These calculated values have been blurred a little, so none is exact

rutile TiO2 [P42/mnm], interstitial H next to interstitial H by approximate HSE06 (remark: sensitive to the host's soft mode) -> binding energy for H_i(+1) + H_i(+1) → H_i–H_i(+2) -0.34 eV
3C-SiC, substitutional N on the C sublattice paired with a vacant C site by approximate HSE06 -> binding energy (positive if they attract) (N_C(+1) + v_C(+1) → N_C–v_C(+2)) -0.26 eV
α-Al2O3, interstitial Cu by approximate HSE06 (remark: the host may rearrange around Cu_i(-1)) -> +1/-1 level relative to the VBM 6.98 eV
monoclinic HfO2, Ti at a site normally held by Hf as a nearest neighbour of the N-on-O substitution by approximate HSE06 -> ε(+2/-1) above the valence band maximum 1.81 eV
β-Ga2O3, nearest-neighbor pair of N substituting for O and a Ge_Ga substitution by approximate HSE06 (remark: Ge_Ga–N_O(+5) is lower with its parts further apart; Ge_Ga–N_O(+5) may not be converged; the host may rearrange around Ge_Ga–N_O(+3)) -> transition level above valence band (+5/+3) 0.45 eV
wurtzite GaN [P63mc], first-neighbour pair formed by S on the N sublattice and the V_N defect by approximate HSE06 -> +2/+1 level, VBM-referenced 2.74 eV
ZrO2 [P21/c], Ni migration by the interstitial mechanism, monoclinic, charge 0 by approximate HSE06 -> long-range migration barrier (within the (1 0 0) plane) 1.36 eV
Hf0.5Zr0.5O2 in hafnia's polar orthorhombic form, with Hf and Zr in alternate (001) planes, complex of a C_O substitution and F replacing an O atom by approximate HSE06 (remark: the host may rearrange around C_O–F_O(+5)) -> +5/+3 ionization level above the VBM 2.66 eV
2H-MoS2 [P63/mmc], F in place of one S atom next to W replacing a Mo atom by approximate HSE06 -> fixed-charge binding energy for F_S(+1) + W_Mo(0) → F_S–W_Mo(+1) 0 eV
GaP, interstitial Pt carrying total charge 0, zinc-blende by approximate r2SCAN -> migration barrier (in all three dimensions) 0.76 eV
rock-salt MgO, nearest-neighbour configuration of a single N atom replacing O and a single O vacancy by approximate HSE06 -> binding energy (positive if they attract) (N_O(-1) + v_O(+2) → N_O–v_O(+1)) 1.18 eV
In2O3, Ru atom at an interstitial site carrying total charge +4, bixbyite, unpaired electrons: 2 by approximate HSE06 (remark: The lowest form's or the saddle's largest moves, in the smaller cell and then in HSE06, add up to over 0.8 Å, so HSE06's value is less sure) -> kinetic barrier to long-range diffusion (in all three dimensions) 1.5 eV
β-Si3N4 [P63/m], Ge_Si substitutional defect next to C on the N sublattice by approximate HSE06 -> binding energy associated with C_N(-1) + Ge_Si(0) → C_N–Ge_Si(-1) 0.55 eV
cubic InP [F-43m], C on P's site next to S on P's site by approximate HSE06 -> binding energy (positive if they attract) (C_P(-1) + S_P(+1) → C_P–S_P(0)) 0.29 eV
α-quartz SiO2, interstitial O and one H atom in an interstitial position on neighbouring sites by approximate HSE06 -> binding energy (positive if they attract) (Fermi level at mid-gap) 3.15 eV
rutile GeO2, diffusing Mn interstitials in the +1 charge state, unpaired electrons: 4 by approximate r2SCAN (remark: At the lowest form or the saddle a carrier is only weakly bound, and spreads over much of the supercell) -> energy barrier for diffusion (excluding formation) (along [0 0 1]) 1.09 eV